Rough figures, taken from calculations and perturbed at random

monoclinic HfO2 (P21/c), La on Hf's site next to interstitial F by approximate HSE06 (remark: the host may rearrange around La_Hf–F_i(+1); a lower state of La_Hf–F_i(+1) may be missing; the host may rearrange around La_Hf–F_i(0)) → transition level above valence band (+1/0) 0.31 eV
α-quartz SiO2 (P3221), C on Si's site next to N on O's site by approximate HSE06 (remark: C_Si–N_O(+2) has rearranged away from the named sites; the host may rearrange around C_Si–N_O(+1)) → transition level above valence band (+2/+1) 1.08 eV
monoclinic zirconium dioxide, pair made of a Mg dopant on a Zr site and a Ti dopant on a Zr site by approximate HSE06 → transition level above valence band (0/-2) 1.97 eV
wurtzite AlN (P63mc), Hf on Al's site next to a vacancy of Al by approximate HSE06 → transition level above valence band (0/-1) 1.99 eV